Estimated by a model fitted to DFT

{"formula": "fcc Rh", "case": "Au_Rh + V_Rh complex", "xc": "ML-r2SCAN", "diffusion barrier [eV]": 1.85}